Estimated by a model fitted to DFT

## I4/mmm Mn2Au(001) on I4/mmm CsAuCl3(001)
ML-predicted r2SCAN+rVV10 results
remark: this method failed a lab check: work of separation
interfacial work of separation: 1.21 J/m^2

## Ni2Si(100) [Pnma] on top of YH2(110) [Fm-3m]
ML-predicted r2SCAN+rVV10 results
interfacial work of separation: 2.71 J/m^2

## I-4 Ni3P(100) on Cmcm YGe3(010)
ML-predicted r2SCAN+rVV10 results
interfacial work of separation: 3.16 J/m^2

## Zr2Si(001) [I4/mcm] on top of BaHfN2(001) [P4/nmm]
ML-predicted r2SCAN+rVV10 results
remark: this method failed a lab check: work of separation
interfacial work of separation: 0.94 J/m^2

## NiGe(101) [Pnma] on top of Sb(0001) [R-3m]
ML-predicted r2SCAN+rVV10 results
interfacial work of separation: 1.28 J/m^2

## Hf3Al3C5(0001) [P6_3/mmc] on top of ZnO(0001)B [P6_3mc]
ML-predicted r2SCAN+rVV10 results
remark: this method failed a lab check: work of separation
interfacial work of separation: 4.47 J/m^2

## LaPt2(110) [Fd-3m] on top of Cs(110) [Im-3m]
ML-predicted r2SCAN+rVV10 results
interfacial work of separation: 0.76 J/m^2

## Nb3Sn(110) [Pm-3n] on top of Ga2AsP(112) [P-4m2] [zincblende (110)]
ML-predicted r2SCAN+rVV10 results
remark: this method failed a lab check: work of separation
interfacial work of separation: 3.5 J/m^2

## Si(111) [Fd-3m] on top of AgScO2(0001) [R-3m]
ML-predicted r2SCAN+rVV10 results
interfacial work of separation: 1.93 J/m^2

## Zr3O(0001) [R-3c] on top of VIr3(111) [Pm-3m]
ML-predicted r2SCAN+rVV10 results
interfacial work of separation: 5.43 J/m^2

## KTbS2(10-14) [R-3m] on top of ZnSe(110) [F-43m]
ML-predicted r2SCAN+rVV10 results
interfacial work of separation: 0.49 J/m^2

## La(111)/α-MoB-structured MoB(110) stack
ML-predicted r2SCAN+rVV10 results
remark: this method has passed no lab check, and failed one on pairs that react
interfacial work of separation: 3.06 J/m^2

## AlNbO4(001) [C2/m] on top of YCuS2(100) [Pnma]
ML-predicted r2SCAN+rVV10 results
interfacial work of separation: 0.64 J/m^2

## RbBr(100) [Fm-3m] on top of InSe(0001) [P6_3/mmc]
ML-predicted r2SCAN+rVV10 results
interfacial work of separation: 0.19 J/m^2

## VTc(110) [Pm-3m] on top of CuBS2(103) [I-42d]
ML-predicted r2SCAN+rVV10 results
remark: this method failed a lab check: work of separation
interfacial work of separation: 2.19 J/m^2

## BaPd(010) [Cmcm] on top of ScPt3(100) [Pm-3m]
ML-predicted r2SCAN+rVV10 results
interfacial work of separation: 2.07 J/m^2

## TbAs(100) [Fm-3m] on top of Cd(0001) [P6_3/mmc]
ML-predicted r2SCAN+rVV10 results
interfacial work of separation: 0.83 J/m^2

## SrAl4O7(100) [C2/c] on top of PtF4(010) [Fdd2]
ML-predicted r2SCAN+rVV10 results
interfacial work of separation: 1.32 J/m^2

## AuSn(0001) [P6_3/mmc] on top of TaN(11-20) [P-62m]
ML-predicted r2SCAN+rVV10 results
interfacial work of separation: 1.16 J/m^2

## Li(110) [Im-3m] on top of GaAs(110) [F-43m]
ML-predicted r2SCAN+rVV10 results
remark: this method failed a lab check: work of separation
interfacial work of separation: 1.58 J/m^2

## Li(110) on V2C(111) (ζ-Fe2N structure)
ML-predicted r2SCAN+rVV10 results
remark: this method has passed no lab check, and failed one on pairs that react
interfacial work of separation: 2.16 J/m^2

## Na(110) [Im-3m] on top of 4H SiC(10-10)
ML-predicted r2SCAN+rVV10 results
remark: this method failed a lab check: work of separation
interfacial work of separation: 1.65 J/m^2

## TiSi2(001) [Cmcm] on top of AuSn(10-10) [P6_3/mmc]
ML-predicted r2SCAN+rVV10 results
interfacial work of separation: 1.72 J/m^2

## I4/mcm TiSb2(112) on C2/m TaTe2(20-1)
ML-predicted r2SCAN+rVV10 results
interfacial work of separation: 0.64 J/m^2